These calculated values have been blurred a little, so none is exact.

For Si_Ga at the InAs/GaSb(001) interface (1.33×10¹⁴/cm²), approximate r2SCAN gives the segregation energy (from the interior of GaSb) as about -0.02 eV.
The entry for the complex formed by tantalum incorporated on the hafnium sublattice and aluminum incorporated on the hafnium sublattice (Ta_Hf–Al_Hf) in monoclinic hafnium(IV) oxide (P21/c, no. 14) records the approximate HSE06 binding energy (positive if they attract) (between neutral defects) as 4.29 eV.
With exchange and correlation described by approximate r2SCAN+rVV10 with HSE06 band edges, the hole barrier for Fm-3m Co(100) on F-43m GaAs(100) (remark: this method failed a lab check: a barrier's change between two metals on one substrate) is 0.34 eV.
For the complex formed by the lithium interstitial and aluminum incorporated on the gallium sublattice (Li_i–Al_Ga) in GaN (gallium mononitride), we find the approximate HSE06 binding energy (positive if they attract) (between neutral defects) to be about 0.2 eV.
This section concerns an In2Se3-tet/ZnPS3 heterobilayer (remark: this method failed a lab check: barrier for holes), whose hole barrier from the lower sheet into the upper in approximate r2SCAN+rVV10 with HSE06 band edges is -1.35 eV.
For the segregation energy (from the interior of AlAs) of P_As at the AlAs/GaAs(001) interface (1.56×10¹⁴/cm²), approximate r2SCAN yields about 0.07 eV.
In the case of Al_Ga at the InAs/GaSb(001) interface (1.33×10¹⁴/cm²), the segregation energy (from the interior of GaSb) from approximate r2SCAN is 0.0 eV.
Within approximate r2SCAN, the segregation energy (from the interior of Si0.75Ge0.25) for interstitial H at the Si/Si0.75Ge0.25(001) interface (1.66×10¹⁴/cm²) (remark: the alloy is an ordered stand-in) comes to about -0.04 eV.
Question: For the complex formed by a magnesium vacancy and gallium incorporated on the magnesium sublattice (V_Mg–Ga_Mg) in MgO (magnesium monoxide), what is the binding energy (positive if they attract) (Fermi level at mid-gap) in approximate HSE06? Answer: about 1.24 eV.
The table lists the approximate r2SCAN+rVV10 work of separation for Zr(0001) (P63/mmc) grown on AlAs(110) (F-43m) (remark: this method failed a lab check: work of separation) as 2.70 J/m².
Property: partition energy (inside Si0.75Ge0.25 less inside Si); system: a substitutional As impurity (Ge or Si site) at the Si0.75Ge0.25-on-Si(001) interface (1.69×10¹⁴/cm²) (remark: the alloy is an ordered stand-in); approximate HSE06 value: 0.07 eV.
Approximate r2SCAN predicts the migration barrier (in all three dimensions) for silicon diffusing interstitially in AlAs (aluminium arsenide) (net charge 0) (remark: At the highest saddle the closed shell isn't the lowest electronic state; If the spin changes on the way, to 2 unpaired electrons, the barrier in r2SCAN could be as low as 0.52 eV) to be 0.27 eV.
[approximate r2SCAN] The vacancy formation energy for molybdenum-vacancy-assisted migration of molybdenum-site tin in Mo (molybdenum) is about 3.22 eV.
For the Al host with Bi solute at T = 700 K, approximate r2SCAN gives the segregation energy at the deepest site as about -1.27 eV.
The approximate HSE06 result for the transition level below conduction band (-1/-3) of the complex formed by yttrium incorporated on the hafnium sublattice and tantalum incorporated on the hafnium sublattice (Y_Hf–Ta_Hf) in polar orthorhombic hafnium(IV) oxide (Pca21, no. 29) (remark: some electrons of Ta_Hf–Y_Hf(-3) may be the host's own) is 0.7 eV.
The approximate HSE06+SOC number for the electron barrier from the first layer into the second of ZnS0.5Te0.5/MgS0.875Te0.125 on ZnSe(001) is about 0.24 eV.
With the approximate r2SCAN (VASP, relaxed, spin orbit: False) functional, the segregation energy from the bulk for the Sn-doped a-Ti0.50Si0.50/Si contact (sample 17, dopant on Si site 11 in the film, coordination 7 Ti + 2 Si) works out to about 0.8 eV.
